At the ML-r2SCAN+rVV10 level, the (011) surface of K4Sr5Si5Ag6Se20 (P21) shows an estimated electronic band gap of the surface of 1.59 eV.